Machine-learning estimates, not calculations

Crystal  System  Method  Result
α-quartz GeO2  I hopping between interstitial positions, charge state -1  estimated HSE06  migration barrier 0.35 eV
cubic In2O3  nearest-neighbor Ba_In–Zn_In pair  surrogate HSE06  binding energy (Fermi energy at mid-gap, > 0 is attractive) 0.16 eV